Machine-learning estimates, not calculations

Q: What does surrogate r²SCAN+rVV10 give for a film of tetragonal Mo<sub>2</sub>B(101) on orthorhombic Y<sub>3</sub>Ge<sub>4</sub>(001)?
A: The ideal work of separation (W<sub>sep</sub>) is 3.46 J/m^2.

Task: estimate the surrogate r²SCAN+rVV10 result for a film of orthorhombic Cu<sub>2</sub>SnTe<sub>3</sub>(010) on tetragonal CuGaS<sub>2</sub>(110) (remark: this method failed a lab check: work of separation).
Answer: ideal work of separation (W<sub>sep</sub>) 0.39 J/m^2

Q: What does surrogate r²SCAN+rVV10 give for P63/mmc AgCoO2(10-10) on F-43m CdS(110)?
A: The ideal work of separation (W<sub>sep</sub>) is 0.85 J/m^2.

Task: estimate the surrogate r²SCAN+rVV10 result for a film of orthorhombic Cu<sub>2</sub>GeTe<sub>3</sub>(121) on fcc Al(111).
Answer: ideal work of separation (W<sub>sep</sub>) 1.02 J/m^2

Q: What does surrogate r²SCAN+rVV10 give for a film of cubic TiN(100) on orthorhombic RbO(001) (remark: this method failed a lab check: work of separation)?
A: The ideal work of separation (W<sub>sep</sub>) is 0.29 J/m^2.

Q: What does surrogate r²SCAN+rVV10 give for a film of cubic Ir(111) on AlB2-type YSi<sub>2</sub>(10-11)?
A: The ideal work of separation (W<sub>sep</sub>) is 4 J/m^2.

Task: estimate the surrogate r²SCAN+rVV10 result for the Ce(111)/Li<sub>2</sub>CO<sub>3</sub>(001) interface (remark: this method failed a lab check: a work of adhesion's change between two substrates).
Answer: separation work 0.54 J/m^2

Task: estimate the surrogate r²SCAN+rVV10 result for a film of C15 HfMo<sub>2</sub>(111) on orthorhombic Cu<sub>2</sub>GeTe<sub>3</sub>(121).
Answer: ideal work of separation (W<sub>sep</sub>) 3.73 J/m^2

Q: What does surrogate r²SCAN+rVV10 give for a film of tetragonal NbAs(101) on hexagonal AlB<sub>2</sub>(10-11)?
A: The ideal work of separation (W<sub>sep</sub>) is 1.95 J/m^2.

Task: estimate the surrogate r²SCAN+rVV10 result for Cmcm YGe(010) on Cmcm NiB(010).
Answer: ideal work of separation (W<sub>sep</sub>) 2.42 J/m^2

Q: What does surrogate r²SCAN+rVV10 give for a film of cubic RbGeI<sub>3</sub>(100) on orthorhombic CaZrO<sub>3</sub>(010)?
A: The ideal work of separation (W<sub>sep</sub>) is 0.65 J/m^2.

Q: What does surrogate r²SCAN+rVV10 give for a film of tetragonal Mo<sub>5</sub>Si<sub>3</sub>(110) on fcc Co(110)?
A: The ideal work of separation (W<sub>sep</sub>) is 4.87 J/m^2.

Task: estimate the surrogate r²SCAN+rVV10 result for a film of cubic ZrB<sub>12</sub>(111) on CsCl-type PrHg(111).
Answer: ideal work of separation (W<sub>sep</sub>) 3.45 J/m^2

Q: What does surrogate r²SCAN+rVV10 give for a film of bcc Ta(111) on L12 Ni<sub>3</sub>Si(111)?
A: The ideal work of separation (W<sub>sep</sub>) is 4.64 J/m^2.

Q: What does surrogate r²SCAN+rVV10 give for a film of orthorhombic PtGe(001) on cubic Rb<sub>2</sub>O(111) (remark: this method failed a lab check: work of separation)?
A: The ideal work of separation (W<sub>sep</sub>) is 0.53 J/m^2.

Task: estimate the surrogate r²SCAN+rVV10 result for Fd-3m LiGa(100) on Fd-3m LaNi2(111).
Answer: ideal work of separation (W<sub>sep</sub>) 2.01 J/m^2